Surrogate-model predictions

{"formula": "cubic iron(II,III) oxide (100)/fcc platinum(100)", "xc": "ML-estimated r²SCAN+rVV10", "work of interfacial separation [J/m2]": 3.1}
{"formula": "F-43m ZnTe(110) on P42/nmc HfO2(001)", "xc": "ML-estimated r²SCAN+rVV10", "work of interfacial separation [J/m2]": 0.3}
{"formula": "P63/mmc Zr(10-10) on P42/mnm SnO2(110)", "xc": "ML-estimated r²SCAN+rVV10", "remark": "this method failed a lab check: work of separation", "work of interfacial separation [J/m2]": 3.6}
{"formula": "rhombohedral trinickel diselenide (112̄0)/tetragonal chromium dioxide (101)", "xc": "ML-estimated r²SCAN+rVV10", "work of interfacial separation [J/m2]": 2.3}
{"formula": "Pm-3m Ni3Ge(111) on Fd-3m TiW(111) [bcc (111)]", "xc": "ML-estimated r²SCAN+rVV10", "work of interfacial separation [J/m2]": 4.4}
{"formula": "Pm-3m SmRh(100) on C2/m MgMoO4(110)", "xc": "ML-estimated r²SCAN+rVV10", "remark": "this method failed a lab check: work of separation", "work of interfacial separation [J/m2]": 1.8}
{"formula": "P63/mmc Ho(10-11) on P6/mmm NbB2(0001)", "xc": "ML-estimated r²SCAN+rVV10", "work of interfacial separation [J/m2]": 4.3}
{"formula": "rhombohedral Pt₃Te₄(0001)/trigonal actinium oxide (011̄1)", "xc": "ML-estimated r²SCAN+rVV10", "remark": "this method failed a lab check: work of separation", "work of interfacial separation [J/m2]": 1}
{"formula": "Pm-3m ThRh3(100) on I-4 ZnAl2Te4(100)", "xc": "ML-estimated r²SCAN+rVV10", "remark": "this method failed a lab check: work of separation", "work of interfacial separation [J/m2]": 2.6}
{"formula": "orthorhombic Pd₇Se₄(010)/cubic lithium sulfide (111)", "xc": "ML-estimated r²SCAN+rVV10", "remark": "this method failed a lab check: work of separation", "work of interfacial separation [J/m2]": 0.9}
{"formula": "cubic TiW(110) [bcc (110)]/cubic sodium chloride (110)", "xc": "ML-estimated r²SCAN+rVV10", "remark": "this method failed a lab check: work of separation", "work of interfacial separation [J/m2]": 0.6}
{"formula": "tetragonal Ba₂ZrO₄(001)/rhombohedral KNdS₂(0001)", "xc": "ML-estimated r²SCAN+rVV10", "work of interfacial separation [J/m2]": 0.3}
{"formula": "cubic TaIr₃(111)/cubic silicon(100)", "xc": "ML-estimated r²SCAN+rVV10", "remark": "this method failed a lab check: work of separation", "work of interfacial separation [J/m2]": 3.6}
{"formula": "β-ZrMo₂O₈(201̄)/trigonal hafnium diselenide (0001)", "xc": "ML-estimated r²SCAN+rVV10", "work of interfacial separation [J/m2]": 0.2}
{"formula": "tetragonal iron platinum (101)/tetragonal tin dioxide (100)", "xc": "ML-estimated r²SCAN+rVV10", "remark": "this method failed a lab check: work of separation", "work of interfacial separation [J/m2]": 1.8}
{"formula": "hexagonal ZrNi₃(101̄0)/cubic yttrium hexaboride (111)", "xc": "ML-estimated r²SCAN+rVV10", "work of interfacial separation [J/m2]": 3.3}
{"formula": "cubic vanadium nitride (100)/chalcopyrite silver aluminum telluride (101)", "xc": "ML-estimated r²SCAN+rVV10", "remark": "this method failed a lab check: work of separation", "work of interfacial separation [J/m2]": 0.6}
{"formula": "cubic HoTl(100)/pyrochlore lanthanum zirconate (110)", "xc": "ML-estimated r²SCAN+rVV10", "remark": "this method failed a lab check: work of separation", "work of interfacial separation [J/m2]": 1.5}
{"formula": "bcc tantalum(110)/cubic MgSe₂(110)", "xc": "ML-estimated r²SCAN+rVV10", "remark": "this method failed a lab check: work of separation", "work of interfacial separation [J/m2]": 3}
{"formula": "Pm-3m HoTl(100) on P-3m1 Ta2C(10-10)", "xc": "ML-estimated r²SCAN+rVV10", "work of interfacial separation [J/m2]": 4.2}
{"formula": "orthorhombic perovskite sodium magnesium fluoride (001)/perovskite gadolinium orthogallate (100)", "xc": "ML-estimated r²SCAN+rVV10", "work of interfacial separation [J/m2]": 2.3}
{"formula": "tetragonal niobium arsenide (001)/orthorhombic IrGe(011)", "xc": "ML-estimated r²SCAN+rVV10", "work of interfacial separation [J/m2]": 4.1}
{"formula": "cubic SrHg(100)/cubic zinc aluminate (100)", "xc": "ML-estimated r²SCAN+rVV10", "remark": "this method failed a lab check: work of separation", "work of interfacial separation [J/m2]": 2.9}
{"formula": "cubic strontium oxide (100)/silicon carbide (110) [F4̄3m]", "xc": "ML-estimated r²SCAN+rVV10", "work of interfacial separation [J/m2]": 1.2}
{"formula": "trigonal discandium carbide (011̄1)/cubic TmAu(100)", "xc": "ML-estimated r²SCAN+rVV10", "work of interfacial separation [J/m2]": 2.5}
{"formula": "P63/mmc PtSb(10-10) on I4/mmm Pt2Si(112)", "xc": "ML-estimated r²SCAN+rVV10", "work of interfacial separation [J/m2]": 2}
{"formula": "hexagonal niobium nitride (101̄2)/tetragonal SrGa₄(101)", "xc": "ML-estimated r²SCAN+rVV10", "work of interfacial separation [J/m2]": 3.1}
{"formula": "tetragonal tin(110)/cubic carbon(110)", "xc": "ML-estimated r²SCAN+rVV10", "remark": "this method failed a lab check: work of separation", "work of interfacial separation [J/m2]": 3}
{"formula": "anti-ThCr2Si2-type Gd₂BiO₂(101)/tetragonal zirconia(001)", "xc": "ML-estimated r²SCAN+rVV10", "remark": "this method failed a lab check: work of separation", "work of interfacial separation [J/m2]": 1.6}
{"formula": "P4/nmm LaOF(001) on F-43m GaAs(110)", "xc": "ML-estimated r²SCAN+rVV10", "work of interfacial separation [J/m2]": 1}
{"formula": "tetragonal zirconium dihydride (101)/antifluorite diiridium phosphide (111)", "xc": "ML-estimated r²SCAN+rVV10", "work of interfacial separation [J/m2]": 3.1}
{"formula": "rhombohedral boron subarsenide (0001)/columbite calcium metaniobate (010)", "xc": "ML-estimated r²SCAN+rVV10", "work of interfacial separation [J/m2]": 2.6}